ML-r2SCAN gives the (0001) Pd3Ag2Al4 surface (space group P31m) a surface energy of 1.1 J/m².